Estimated by a model fitted to DFT

[ML-estimated r²SCAN+rVV10] TiSi2(010) [Fddd]/hexagonal Ru(0001) interface: ideal work of separation = 4.6 J/m2
[ML-estimated r²SCAN+rVV10] 1T-PdTe2(0001)/tetragonal LaOCl(001) interface (remark: this method failed a lab check: work of separation): ideal work of separation = 0.2 J/m2
[ML-estimated r²SCAN+rVV10] rutile IrO2(101)/tetragonal CuInSe2(110) interface (remark: this method failed a lab check: work of separation): ideal work of separation = 1.1 J/m2
[ML-estimated r²SCAN+rVV10] V(110) on TaN(10−11) (ε-TaN structure) (remark: this method has passed no lab check, and failed one on pairs that react): ideal work of separation = 4.6 J/m2
[ML-estimated r²SCAN+rVV10] Cmcm HfGe2(001) on P4/mmm MnIr(110): ideal work of separation = 3.7 J/m2
[ML-estimated r²SCAN+rVV10] antifluorite Rh2P(111)/tetragonal Ta2Si(211) interface: ideal work of separation = 3.6 J/m2
[ML-estimated r²SCAN+rVV10] orthorhombic CaAg(001)/monoclinic NbTe2(20-1) interface: ideal work of separation = 1.3 J/m2
[ML-estimated r²SCAN+rVV10] monoclinic Pt5Se4(001)/hexagonal Hf5Al3N(10-10) interface: ideal work of separation = 2.7 J/m2
[ML-estimated r²SCAN+rVV10] tetragonal PdHg(101)/cubic PbS(100) interface (remark: this method failed a lab check: work of separation): ideal work of separation = 0.9 J/m2
[ML-estimated r²SCAN+rVV10] hexagonal WC(10-10)/cubic CoGa(111) interface: ideal work of separation = 4.8 J/m2
[ML-estimated r²SCAN+rVV10] trigonal GeO2(10-10)/α-CdP2(110) interface: ideal work of separation = 1.5 J/m2
[ML-estimated r²SCAN+rVV10] cubic TiIr3(110)/perovskite CaSnO3(010) interface (remark: this method failed a lab check: work of separation): ideal work of separation = 2.9 J/m2